Estimates for ideal, clean interfaces

We ran ML-r2SCAN+rVV10 on Pm-3m BaMoO3(100) on I-4 ZnGa2Te4(001) (remark: this method failed a lab check: work of separation) and found that its interfacial work of separation is 1.26 J/m².
We ran ML-r2SCAN+rVV10 on a V2AlC(0001) [P63/mmc]/YNi2(110) [Fd-3m] stack and found that its interfacial work of separation is 4.46 J/m².
When a ScRh3(100) [Pm-3m]/ZrNi3(10-11) [P63/mmc] stack is calculated with ML-r2SCAN+rVV10, the interfacial work of separation is 4.8 J/m².
We ran ML-r2SCAN+rVV10 on a FePd(101) [P4/mmm]/W(110) [Im-3m] stack and found that its interfacial work of separation is 4.62 J/m².
We ran ML-r2SCAN+rVV10 on a film of TiAl(101) on rock salt-structured BaO(001) (remark: this method failed a lab check: a work of adhesion's change between two substrates) and found that its interfacial work of separation is 1.12 J/m².
When F-43m ThNiSn(110) on P2/c InNbO4(110) is calculated with ML-r2SCAN+rVV10, the interfacial work of separation is 2.01 J/m².
When P6/mmm YGa2(11-20) on P4/mmm Sr2Nb5O9(001) is calculated with ML-r2SCAN+rVV10, the interfacial work of separation is 1.45 J/m².
We ran ML-r2SCAN+rVV10 on a NbSi2(0001) [P6222]/NiAl(111) [Pm-3m] stack and found that its interfacial work of separation is 3.98 J/m².
When a HfB12(100) [Fm-3m]/LiBr(100) [Fm-3m] stack is calculated with ML-r2SCAN+rVV10 (remark: this method failed a lab check: work of separation), the interfacial work of separation is 0.64 J/m².
When a NiGe(001) [Pnma]/Nb3S4(11-20) [P63/m] stack is calculated with ML-r2SCAN+rVV10, the interfacial work of separation is 1.46 J/m².
We ran ML-r2SCAN+rVV10 on I4/mmm Y2BiO2(101) on F-43m GaAs(111)B (remark: this method failed a lab check: work of separation) and found that its interfacial work of separation is 1.42 J/m².
We ran ML-r2SCAN+rVV10 on a Fe3Al(100) [Fm-3m]/ScSe(100) [Fm-3m] stack and found that its interfacial work of separation is 1.84 J/m².